# Predictions of a model fitted to DFT for materials that may not exist (not calculations)

Task: estimate the ML-r²SCAN result for orthorhombic intermetallic Ca₃Lu₃Zn₄ (space group Amm2).
Answer: resistivity times mean free path along worst axis 41.5 ×10⁻¹⁶ Ω m²

Q: What does ML-r²SCAN give for CeCo4Pd4 (space group I41/acd)?
A: The cohesive energy is 4.56 eV/atom.

Task: estimate the ML-r²SCAN result for cubic HfMn₂Al₂Pd₈Pt₂ (space group Fm3̄m).
Answer: states at Fermi level 0.304 per eV per atom

Task: estimate the ML-r²SCAN result for Nb2Zn3Rh (space group P63/mmc).
Answer: reflectance (550 nm) 56.4 %

Q: What does ML-r²SCAN give for Mg3CuAl3Ge2 (space group P-62m)?
A: The interband ε2 (1 eV) is 20.0.

Task: estimate the ML-r²SCAN result for SrPt3Sn2 (space group P63/mmc).
Answer: permittivity at 633 nm (ε2) 11.4

Task: estimate the ML-r²SCAN shifted to the HSE06 gap result for rhombohedral Sr₈Sb₁₀O₂₇ (space group R3̄).
Answer: refractive index at 589 nm 2.38

Task: estimate the ML-r²SCAN result for cubic intermetallic YGa₃ (space group Pm3̄m).
Answer: interband ε2 (1.5 eV) 36.3